ML-r²SCAN gives Sr2Zn3CuAs4 (space group P-4m2, No. 115) a solar absorptance αs (opaque) of 55.3 %.
ML-r²SCAN predicts that Ba2Mg10In5GaAg2 (space group P-4m2) has a solar absorptance αs (opaque) of 31.6 %.
ML-r²SCAN gives Nb14RhAl (space group R-3m, No. 166) a solar absorptance αs (opaque) of 30.8 %.
ML-r²SCAN predicts that Ra2Bi6AgGe (space group C2/m, No. 12) has a solar absorptance αs (opaque) of 35.2 %.
ML-r²SCAN predicts that BRhGa2 (space group Cmcm) has a solar absorptance αs (opaque) of 45.8 %.
ML-r²SCAN gives Ta3P10W6Au6 (space group P3m1) a solar absorptance αs (opaque) of 49.7 %.
ML-r²SCAN predicts that Y2AlRbO (space group P4/mmm, No. 123) has a solar absorptance αs (opaque) of 53.2 %.
ML-r²SCAN predicts that BaLa4MgSb6Pt8 (space group P-4m2, No. 115) has a solar absorptance αs (opaque) of 50.7 %.